ML-DFT (r2SCAN) gives a single germanium impurity atom in iron (I-43m) a heat of solution with respect to the pure elemental solute of -0.36 eV.
ML-hybrid DFT (HSE06) predicts that Re3AsSCl10 (P2_1/m) has an estimated VBM–CBM gap of 2.16 eV.
ML-DFT (PBEsol) gives the (100) surface of Li5SbO5 (C2/m) a valence band maximum below the vacuum level of 5.23 eV.
ML-DFT (r2SCAN) predicts that the point defect v_S^× in CaZnTi2S6 (Amm2) (in the sulfur-rich limit) has a formation energy E_f of 1.86 eV.
ML-DFT (r2SCAN) predicts that DyCuGe (P6_3/mmc) has a shear modulus of 61 GPa.
ML-DFT (r2SCAN) gives Ba2Si3O6(PtO3)2 (P213) (temperature: 300) an average LTC at room temperature excluding isotope scattering, from r2SCAN Boltzmann transport calculations of 2.79 W m⁻¹ K⁻¹.
ML-hybrid DFT (HSE06) gives palladium dioxide (P-6) an optical permittivity ε_opt of 8.8.
ML-DFT (r2SCAN) gives Sr7ZrSb6 (Pbcn) an electron effective mass of 1.53 m_0.